{"formula": "Cd7In7Fe2Sb7Te7Se3", "sg": "P-1", "xc": "ML-r²SCAN+rVV10", "vibrational free energy (298 K) [meV/atom]": -61}